Source of all values: a machine-learned model estimating the named method's output, not calculations or measurements. Some random noise has been added.

Entry for Bi(0001) on Pd2Si(10-11) (Fe2P structure) with 2.3e14 atoms/cm² of S between them (remark: this method has passed no lab check, and failed one on pairs that react): estimated r2SCAN+rVV10 relaxed work of separation = 0.71 J/m².
Note that the estimated r2SCAN+rVV10 work of adhesion (energy per area to part the interface into relaxed surfaces, leaving the impurity where the energy is lower) for Ru(0001) on fluorite-type CaF2(111) with 13.5 atoms of Al per square nanometre trapped beneath the film (remark: this method failed a lab check: a work of adhesion's change between two substrates) is about 0.35 J/m².
Note on the CuAu(101)/Nb2C(01-11) (anti-CdI2 structure) junction incorporating Mn at 0.62 monolayer coverage (remark: not checked against measurements): work of separation after relaxation with estimated r2SCAN is 3.0 J/m².
We report the estimated r2SCAN+rVV10 relaxed separation work (lower of the values for leaving the impurity on the film or on the substrate) for a film of Pt(111) on PtCoO2(01-12) (delafossite structure) with 1.2e15 atoms/cm² of C at the interface (remark: this method has passed no lab check, and failed one on pairs that react) as 2.0 J/m2.
The table lists the estimated r2SCAN+rVV10 relaxed work of separation for a film of Rh(111) on monoclinic tungsten trioxide-type WO3(010) with 1.2e15 C atoms per square centimetre at the interface (remark: this method failed a lab check: a work of adhesion's change between two substrates) as about 0.6 J/m2.
The estimated r2SCAN+rVV10 result for the relaxed adhesion energy (work per area to split the interface, minimized over which surface keeps the impurity) of Zr-ended Zr2SnC(0001) (211 MAX structure) coated with V(110), with 9.2 atoms/nm² of Mg at the boundary (remark: this method has passed no lab check, and failed one on pairs that react) is 2.54 J/m².
Within the estimated r2SCAN+rVV10 approximation, the relaxed separation work (lower of the values for leaving the impurity on the film or on the substrate) for the Cu(111)/Ti-ended Ti2SC(0001) (211 MAX structure) interface after the addition of C at an areal density of 6.5 nm^-2 (remark: this method has passed no lab check, and failed one on pairs that react) takes the value 3.1 J/m2.
Modelling Mo(110) on Sr-ended orthorhombic perovskite-type SrZrO3(101) with 10.4 Cl atoms per square nanometre trapped beneath the film (remark: this method failed a lab check: a work of adhesion's change between two substrates) with estimated r2SCAN+rVV10, one finds that the relaxed work of separation (impurity left on the energetically preferred surface) is 0.85 J/m².
For the Ni(001)-on-Pd-ended PdCoO2(0001) (delafossite structure) interface carrying 0.62 ML of N (remark: this method has passed no lab check, and failed one on pairs that react), the work of separation at the estimated r2SCAN+rVV10 level of theory is about 3.1 J/m².
For the work of separation after relaxation for Sb(0001) deposited over F at 1.86 monolayer coverage on S-ended Ti2SC(0001) (211 MAX structure) (remark: this method has passed no lab check, and failed one on pairs that react), the estimated r2SCAN+rVV10 value is about 0.6 J/m2.
In the estimated r2SCAN+rVV10 description of the interface between Cr(110) and ZrO2(111) (baddeleyite structure) containing H at a dose of 1.0e15 cm^-2 (remark: this method failed a lab check: a work of adhesion's change between two substrates), the work of adhesion (energy per area to part the interface into relaxed surfaces, leaving the impurity where the energy is lower) is about 1.4 J/m².
With exchange and correlation described by estimated r2SCAN+rVV10, the work of separation (relaxed, with the impurity staying on whichever surface gives the lower energy) for Co(0001) bonded to Pt-ended PtCoO2(0001) (delafossite structure) with 6.3e14 atoms/cm² of H in between (remark: this method has passed no lab check, and failed one on pairs that react) is 4.4 J/m².
For a system consisting of CuZn(110) on La2O3(0001) (A-type sesquioxide structure) with 11.8 atoms/nm² of Mn trapped beneath the film (remark: not checked against measurements), the estimated r2SCAN relaxed work of adhesion is 1.7 J/m2.
The estimated r2SCAN result for the relaxed separation energy per unit area of a layer of Cu(001) on a substrate of Ta3N5(110) (pseudobrookite structure) with 9.8 atoms/nm² of C sandwiched between them (remark: not checked against measurements) is 0.19 J/m2.
For a system consisting of the interface between Mg(0001) and FeB-type TiB(101) containing 10.4 atoms/nm² of O (remark: this method has passed no lab check, and failed one on pairs that react), the estimated r2SCAN+rVV10 impurity-modified work of separation is about 1.1 J/m2.
Note that the estimated r2SCAN relaxed separation work for YF3(001) (β-YF3 structure) coated with Ag(111), with 1.1e15 atoms/cm² of Cl at the boundary (remark: not checked against measurements) is 0.3 J/m².
